Machine-learning estimates, not calculations

Within ML-estimated r²SCAN+rVV10, a film of NiSi2(111) on Nb2Se3(10-1) is found to have a work of separation of 0.7 J/m².
Within ML-estimated r²SCAN+rVV10, a film of MoB(001) on AgScO2(0001) (remark: this method failed a lab check: work of separation) is found to have a work of separation of 2.1 J/m².